Machine-learning estimates for possibly hypothetical materials (not calculations).

ML-r²SCAN predicts that La2NiIn (P4/mmm) has a heat of formation of -0.4 eV/atom.